# ML estimates for real and hypothetical materials

crystal, theory, γ_int [J m⁻²]
TiIr in contact with AlN(10-10), ML-DFT-r2SCAN, 1.79